Estimated by a model fitted to DFT

With estimated r2SCAN+rVV10, we obtain for Pm-3m HoRh(111) on Fd-3m YRh<sub>2</sub>(111) a work of separation of 3.5 J/m².

Calculations on I4<sub>1</sub>/amd Mo<sub>2</sub>N(100) on Pm-3m RbAu(100) with estimated r2SCAN+rVV10 (remark: this method failed a lab check: work of separation) yield a work of separation of 1.25 J/m².

With estimated r2SCAN+rVV10, we obtain for R-3m RbTmO2(10-14) on Fd-3m Lu2Sn2O7(110) a work of separation of 1.2 J/m².

With estimated r2SCAN+rVV10, we obtain for Cmcm ScGe2(010) on R-3m NaTmS2(0001) (remark: this method failed a lab check: work of separation) a work of separation of 0.86 J/m².

Calculations on P6/mmm TiB<sub>2</sub>(10-11) on P6<sub>3</sub>/mmc SrAgP(10-10) with estimated r2SCAN+rVV10 (remark: this method failed a lab check: work of separation) yield a work of separation of 1.05 J/m².

With estimated r2SCAN+rVV10, we obtain for the Sr-ended cubic perovskite-structured SrVO<sub>3</sub>(001)/Y(0001) interface (remark: this method has passed no lab check, and failed one on pairs that react) a work of separation of 1.36 J/m².

Calculations on Fm-3m ThN(100) on P2<sub>1</sub>/c NdSe<sub>2</sub>(100) with estimated r2SCAN+rVV10 (remark: this method failed a lab check: work of separation) yield a work of separation of 1.51 J/m².

With estimated r2SCAN+rVV10, we obtain for Pmmn Cu<sub>3</sub>Al(021) on Fm-3m CsF(100) (remark: this method failed a lab check: work of separation) a work of separation of 0.71 J/m².

With estimated r2SCAN+rVV10, we obtain for P2<sub>1</sub>2<sub>1</sub>2 Pd<sub>7</sub>Se<sub>4</sub>(100) on R-3 La<sub>4</sub>Ti<sub>3</sub>O<sub>12</sub>(10-14) (remark: this method failed a lab check: work of separation) a work of separation of 1.06 J/m².

Calculations on Cmmm Ta5B6(010) on P-3m1 PtSe2(0001) with estimated r2SCAN+rVV10 yield a work of separation of 1.15 J/m².

With estimated r2SCAN+rVV10, we obtain for Cmcm YGe(010) on Fm-3m TiC(100) a work of separation of 1.92 J/m².

Calculations on C2/m NbAs<sub>2</sub>(20-1) on Cmcm YGe(001) with estimated r2SCAN+rVV10 yield a work of separation of 2.05 J/m².

Calculations on P-3m1 HfSe<sub>2</sub>(0001) on Cmcm CaPtO<sub>3</sub>(010) with estimated r2SCAN+rVV10 yield a work of separation of 0.96 J/m².

With estimated r2SCAN+rVV10, we obtain for Pm-3m Sc<sub>3</sub>InN(100) on P6<sub>3</sub>/mmc Os(0001) a work of separation of 3.75 J/m².

With estimated r2SCAN+rVV10, we obtain for P4/mmm CuAu(110) on I4<sub>1</sub>/amd LuPO<sub>4</sub>(100) (remark: this method failed a lab check: work of separation) a work of separation of 0.67 J/m².

Calculations on R-3m GeSb2Te4(0001) on R-3m Ba3P2O8(0001) with estimated r2SCAN+rVV10 yield a work of separation of 0.25 J/m².

Calculations on I4/mmm ZrH<sub>2</sub>(101) on F-43m GaAs(100) with estimated r2SCAN+rVV10 (remark: this method failed a lab check: work of separation) yield a work of separation of 1.36 J/m².

Calculations on Pm-3m NbIr<sub>3</sub>(110) on P6<sub>3</sub>/mmc SrAgP(10-10) with estimated r2SCAN+rVV10 (remark: this method failed a lab check: work of separation) yield a work of separation of 2.35 J/m².

With estimated r2SCAN+rVV10, we obtain for P4mm BaTiO<sub>3</sub>(100) on Fm-3m NiO(100) a work of separation of 2.7 J/m².

With estimated r2SCAN+rVV10, we obtain for Fm-3m YSb(100) on I-42m Zr<sub>3</sub>GeO<sub>8</sub>(001) (remark: this method failed a lab check: work of separation) a work of separation of 1.11 J/m².

With estimated r2SCAN+rVV10, we obtain for Pnnm Ti<sub>2</sub>Se(010) on I4<sub>1</sub>/amd TbPO<sub>4</sub>(100) (remark: this method failed a lab check: work of separation) a work of separation of 1.52 J/m².

Calculations on CuAu(101) on TaB(101) (CrB structure) with estimated r2SCAN+rVV10 (remark: this method has passed no lab check, and failed one on pairs that react) yield a work of separation of 3.22 J/m².

With estimated r2SCAN+rVV10, we obtain for I4<sub>1</sub>/amd Mo<sub>2</sub>N(001) on Fm-3m SrS(100) (remark: this method failed a lab check: work of separation) a work of separation of 1.05 J/m².

With estimated r2SCAN+rVV10, we obtain for Fm-3m TbAs(100) on Fm-3m InTe(110) a work of separation of 0.62 J/m².

With estimated r2SCAN+rVV10, we obtain for P6<sub>3</sub>/mmc V<sub>2</sub>GaC(10-10) on P4<sub>2</sub>/mnm TiO<sub>2</sub>(110) (remark: this method failed a lab check: work of separation) a work of separation of 1.45 J/m².

Calculations on I4/mmm TaNi<sub>2</sub>(001) on P2<sub>1</sub>/m Pt<sub>6</sub>Si<sub>5</sub>(001) with estimated r2SCAN+rVV10 yield a work of separation of 4.28 J/m².

Calculations on Pm-3m HoTl(110) on P6<sub>3</sub>mc CdS(11-20) with estimated r2SCAN+rVV10 (remark: this method failed a lab check: work of separation) yield a work of separation of 1.42 J/m².

With estimated r2SCAN+rVV10, we obtain for P6<sub>3</sub>/mmc Er(10-10) on Pnma HfSi(110) a work of separation of 2.75 J/m².

With estimated r2SCAN+rVV10, we obtain for I4/mmm Pt<sub>2</sub>Si(101) on P4<sub>2</sub>/mnm RuO<sub>2</sub>(101) a work of separation of 1.43 J/m².

Calculations on Pm-3m YPt<sub>3</sub>(110) on Fm-3m Co<sub>2</sub>MnSn(100) with estimated r2SCAN+rVV10 yield a work of separation of 4.47 J/m².

With estimated r2SCAN+rVV10, we obtain for P-3m1 Ag<sub>2</sub>F(10-10) on P4/mmm Ba<sub>2</sub>Nb<sub>5</sub>O<sub>9</sub>(001) a work of separation of 2.04 J/m².

With estimated r2SCAN+rVV10, we obtain for Fm-3m Al(110) on Fm-3m TiC(100) a work of separation of 2.19 J/m².